Approximate values: calculated results with some random noise added.

In approximate r²SCAN, the upper bound for the barrier height of long-range 3-D migration associated with migration of the Ni interstitial in monoclinic hafnium(IV) oxide (doubly positive) (remark: At the highest saddle the closed shell isn't the lowest electronic state; If the spin changes on the way, to 2 unpaired electrons, the barrier in r2SCAN could be as low as 3.27 eV; If the spin changes on the way, to 2 unpaired electrons, the barrier in HSE06 could be as low as 3.10 eV) is about 4.46 eV.
Entry for the Al-N pair (Al_{Hf}–N_{O}) in ferroelectric orthorhombic hafnium(IV) oxide: approximate HSE06 metastable (3+/2+) charge transition level below the CBM = 4.17 eV.
For the segregation energy per defect for a (10-11) ruthenium grain boundary with boron atoms occupying interstices 1 and 3, the approximate LDA (Quantum ESPRESSO, on a learned potential's structure) value is -1.00 eV.
Our approximate HSE06 estimate of the binding energy Eb ((Al_{Hf}-Si_{Hf})[-] formed from Al_{Hf}[-] + Si_{Hf}[0], isolated defects minus complex) for the Al-Si pair (Al_{Hf}–Si_{Hf}) in HfO2 (hafnium(IV) oxide) (Pca21) is about 0.47 eV.
Approximate HSE06 E(impurity in Si0.75Ge0.25) − E(impurity in Si) for nitrogen substituted for germanium or silicon at the interface of Si0.75Ge0.25 grown on Si(001) (areal density 1.69 × 10¹⁴ cm⁻²) (remark: another sort of site lies lower; the alloy is an ordered stand-in; a nearly equal site gives another shift): about -0.2 eV.
With approximate r²SCAN, the (2-/3-) charge transition level above the VBM for the C-vacancy pair (C_{Si}–Vac_{O}) in quartz (silicon(IV) oxide) (P3221) (remark: some electrons of C_Si–v_O(-3) may be the host's own; C_Si–v_O(-3) may not be converged) is about 6.51 eV.
